Estimates, from a fitted model

Columns: ML-estimated band gap [eV]; ML-estimated volume per atom [Å³]; ML-estimated thermal conductivity [W/(cm K)]
Tl0.1Cu0.9GaTe2 = 1.2 27.3 0.0356
CaNi0.75Cu0.25P2O7 = 3.6 11.57 0.0306
Rb2HfBr6 = 4.0 33.9 0.0060
In0.75Bi0.25Te2 (P6_3/mmc, no. 194) = 0.49 32.3 0.0053
Cd0.3Ba0.7Ga2SiS6 = 3.6 22.7 0.0083
La3Ni1.4Zn0.6O7 = 2.8 13.44 0.0214
Ba2Sb2Se3O2 = 1.7 26.2 0.0095
NaAlB14 (Imma, no. 74) = 1.5 8.06 0.213
Cs2SnBr4.5Cl1.5 = 3.3 34.7 0.0053
BeHg2Se3 = 1.1 23.9 0.0073
AgS0.7W0.3O4 = 1.4 13.53 0.0203
Mg0.25Ga1.75O3 = 5.1 10.57 0.078
Ag4(ZrSe5)3 = 1.2 23.7 0.0079
Sc0.6Al0.4N = 2.7 10.47 0.090
In2Pb2O5 = 2.7 15.52 0.0266
Ba0.07H2O6Se2Sr0.93 = 4.8 13.78 0.0134